Estimated by a model fitted to DFT

ML-predicted r2SCAN+rVV10 predicts that tetragonal WSi2(101) on tetragonal BaTiO3(110) (remark: this method failed a lab check: work of separation) has an ideal work of separation of 1.61 J/m^2. ML-predicted r2SCAN+rVV10 gives bcc Cr(110) on cubic YZn(110) an ideal work of separation of 2.9 J/m^2.